CuInNb3Be3Hf2 in R3m; ML-r2SCAN; shear modulus μ: 68 GPa
MgSr2Ba2Si2N6 in C2/c; ML-r2SCAN; shear modulus μ: 41.9 GPa
MnZnTe3O8 in C2; ML-r2SCAN+U; shear modulus μ: 22.6 GPa
ZrZnSb2 in Pmmn; ML-r2SCAN; shear modulus μ: 46.0 GPa
barium silver tantalum selenide (Ba2AgTaSe6) in Fm-3m; ML-r2SCAN; shear modulus μ: 19.4 GPa
tantalum titanium vanadium nitride (Ta3Ti2V3N8) in I4/m; ML-r2SCAN; shear modulus μ: 185 GPa
ScAlSb2 in Pna21; ML-r2SCAN+rVV10; shear modulus μ: 15.8 GPa
intermetallic LaZn2Ga in Amm2; ML-r2SCAN; shear modulus μ: 39.9 GPa
copper titanium sulfide (Cu3TiS4) in P-43m; ML-r2SCAN+rVV10; shear modulus μ: 18.5 GPa
MoSeO6 in R-3; ML-r2SCAN; shear modulus μ: 101 GPa
Ta3Mn5HgB4W in C2; ML-r2SCAN; shear modulus μ: 120 GPa
AlF3 in R32; ML-r2SCAN+U; shear modulus μ: 64 GPa
thulium rhodium germanide (TmRh3Ge7) in R-3c; ML-r2SCAN; shear modulus μ: 79 GPa
SrMnV2O8 in C2/m; ML-r2SCAN+U; shear modulus μ: 38.5 GPa
TiCoPO6 in P2/m; ML-r2SCAN+U; shear modulus μ: 93 GPa
intermetallic SmOsAl in Imma; ML-r2SCAN; shear modulus μ: 55 GPa